# Surrogate-model predictions for known or invented materials (not simulated directly)

At the ML-DFT (r2SCAN) level, a SrBi2O4(001) slab (No. 62) shows an ionization potential (IP) of 5.0 eV.

At the ML-DFT (r2SCAN) level, largely disordered Al3Hf/a-HfO2 (remark: a learned potential made the glass) shows a work of adhesion Wad for rigid separation of 2.3 J/m^2.

At the ML-hybrid DFT (HSE06) level, SrCa2Zn3 (No. 123) shows a predicted Eg of 0.0 eV.

At the ML-DFT (r2SCAN) level, a Pt4Au3Y(110) slab (No. 123) shows a γ_surf of 1.3 J/m^2.